Estimated by a model fitted to DFT

| Crystal | Symmetry | Case | Functional | Remark | Result |
|---|---|---|---|---|---|
| zinc blende GaAs | - | substitutional In impurity at the Ga site complexed with Ni at an interstitial site | ML-hybrid DFT (HSE06) | shallow levels aren't counted | (2+/+) CTL above the VBM 0.01 eV |
| beta-Si3N4 | - | substitutional C impurity at the Si site complexed with a substitutional Cd impurity at the Si site | surrogate hybrid DFT (HSE06) | shallow levels aren't counted | (+/0) CTL above the VBM 0.34 eV |
| rhombohedral LaAlO3 | R-3c, rhombohedral | substitutional Ta impurity at the Al site complexed with a substitutional Ti impurity at the Al site | ML-estimated hybrid DFT (HSE06) | shallow levels aren't counted | (+/0) CTL above the VBM 4.83 eV |
| monoclinic HfO2 | P21/c | interstitial Co next to interstitial F | estimated hybrid DFT (HSE06) | - | binding energy (> 0 is attractive) for (Co(i)–F(i))^• formed from Co(i)^•• + F(i)′ 0.79 eV |
| SiC | F-43m, cubic | diffusion of the Ni(C)-V(C) complex, 3C, q=+1 | ML-estimated DFT (r2SCAN) | - | migration barrier 4.83 eV |
| wurtzite GaN | - | substitutional Sb impurity at the Ga site complexed with a substitutional Sn impurity at the Ga site | ML-estimated hybrid DFT (HSE06) | - | binding energy (> 0 is attractive) for (Sb(Ga)–Sn(Ga))^•• formed from Sb(Ga)^•• + Sn(Ga)^• + e⁻ -0.56 eV |
| tetragonal SrTiO3 | - | substitutional Si impurity at the Sr site complexed with Cu at an interstitial site | ML-hybrid DFT (HSE06) | - | binding energy (> 0 is attractive) for EF at midgap 0.62 eV |
| SiGe | F-43m, cubic | interstitial Sn diffusion, ordered zinc-blende, q=-1 | surrogate hybrid DFT (HSE06) | - | migration barrier 1.07 eV |
| zinc-blende GaP | F-43m | Cl on P's site next to W on Ga's site | surrogate hybrid DFT (HSE06) | - | binding energy (> 0 is attractive) for (Cl(P)–W(Ga))^••• formed from Cl(P)^•• + W(Ga)^• -0.33 eV |
| alpha-Al2O3 | - | aluminum divacancy | estimated hybrid DFT (HSE06) | shallow levels aren't counted | (0/−) CTL above the VBM 1.6 eV |
| m-ZrO2 | - | substitutional Ca impurity at the Zr site complexed with a substitutional Te impurity at the O site | ML-hybrid DFT (HSE06) | shallow levels aren't counted | (6+/4+) CTL above the VBM 0.34 eV |
| TiC | Fm-3m, cubic | diffusion of the Re(C)-V(C) complex, rock-salt | ML-predicted DFT (r2SCAN) | - | migration barrier 4.59 eV |
| C | Fd-3m, cubic | diffusion of the Ga(C)-V(C) complex, diamond-cubic, q=+1 | ML-estimated hybrid DFT (HSE06) | - | migration barrier 9.61 eV |
| zinc-blende InP | F-43m | Zn on In's site next to interstitial Li | ML-predicted hybrid DFT (HSE06) | - | binding energy (> 0 is attractive) for (Zn(In)–Li(i))^× formed from Zn(In)′ + Li(i)^• 0.45 eV |
| h-BN | P63/mmc, hexagonal | substitutional Be impurity at the B site complexed with a substitutional Cd impurity at the B site | ML-estimated hybrid DFT (HSE06) | - | binding energy (> 0 is attractive) for (Be(B)–Cd(B))′ formed from Be(B)′ + Cd(B)^× 0.54 eV |
| HfZrO4 | Pc, monoclinic | substitutional N impurity at the O site complexed with a Hf vacancy, long-range-ordered alloy | ML-estimated hybrid DFT (HSE06) | - | binding energy (> 0 is attractive) for EF at midgap 0.04 eV |
| diamond cubic Si | Fd-3m, cubic | single vacancy complexed with Fe at an interstitial site | ML-predicted hybrid DFT (HSE06) | - | binding energy (> 0 is attractive) for (V(Si)–Fe(i))^× formed from V(Si)′ + Fe(i)^• 2.1 eV |
| zinc blende GaSb | - | substitutional Ba impurity at the Ga site complexed with a Ga-on-Sb antisite defect | ML-estimated hybrid DFT (HSE06) | - | binding energy (> 0 is attractive) for (Ba(Ga)–Ga(Sb))^× formed from Ba(Ga)′ + Ga(Sb)^× + h⁺ 0.74 eV |
| 2H-WS2 | - | substitutional Ge impurity at the W site complexed with Mn at an interstitial site | ML-estimated hybrid DFT (HSE06) | shallow levels aren't counted | (+/0) CTL above the VBM 0.01 eV |
| beta-Ga2O3 | - | substitutional C impurity at the Ga site complexed with a substitutional C impurity at the O site | ML-predicted hybrid DFT (HSE06) | - | binding energy (> 0 is attractive) for Fermi level at the host's own trapped hole's level 0.96 eV |
| α-quartz SiO2 | - | substitutional C impurity at the Si site complexed with a substitutional Sc impurity at the Si site | ML-hybrid DFT (HSE06) | - | binding energy (> 0 is attractive) for neutral pair from neutral constituents 1.47 eV |
| hexagonal La2O3 | - | substitutional Sn impurity at the La site complexed with a substitutional Ta impurity at the La site | ML-hybrid DFT (HSE06) | shallow levels aren't counted | (−/3−) CTL above the VBM 4.75 eV |
| ZnTe | F-43m, cubic | interstitial Se diffusion, zinc-blende, q=-2 | ML-predicted DFT (r2SCAN) | - | migration barrier 1.11 eV |
| TiN | Fm-3m, cubic | diffusion of the Be(Ti)-V(Ti) complex, rock-salt | estimated DFT (r2SCAN) | - | migration barrier 2.97 eV |
| wurtzite AlN | P63mc, hexagonal | substitutional Li impurity at the Al site complexed with K at an interstitial site | surrogate hybrid DFT (HSE06) | - | binding energy (> 0 is attractive) for EF at the VBM 0.47 eV |
| InGaZnO4 | P2/m, monoclinic | substitutional B impurity at the In site complexed with a substitutional Mg impurity at the In site, long-range-ordered alloy | ML-estimated hybrid DFT (HSE06) | shallow levels aren't counted | (0/−) CTL above the VBM 0.85 eV |
| SnO | P4/nmm, tetragonal | interstitial Mn diffusion, tetragonal, q=+2 | ML-estimated hybrid DFT (HSE06) | - | migration barrier 0.62 eV |
| ZnO | P63mc, hexagonal | interstitial P diffusion, wurtzite, q=-1 | ML-DFT (r2SCAN) | - | migration barrier 1.16 eV |
| rutile (TiO2) | - | substitutional Cl impurity at the O site complexed with Cr at an interstitial site | ML-hybrid DFT (HSE06) | shallow levels aren't counted | (4+/3+) CTL above the VBM 1.54 eV |
| hexagonal GeO2 | - | substitutional Na impurity at the Ge site complexed with a substitutional W impurity at the Ge site | ML-hybrid DFT (HSE06) | - | binding energy (> 0 is attractive) for neutral pair from neutral constituents 5.16 eV |
| rutile SnO2 | - | substitutional B impurity at the Sn site complexed with a substitutional Zn impurity at the Sn site | ML-predicted hybrid DFT (HSE06) | - | binding energy (> 0 is attractive) for (B(Sn)–Zn(Sn))^•• formed from B(Sn)^• + Zn(Sn)^• 0.92 eV |
| LiTaO3 | R3c, rhombohedral | diffusion of the S(O)-V(O) complex, rhombohedral, q=+2 | ML-estimated DFT (r2SCAN) | - | migration barrier 2.13 eV |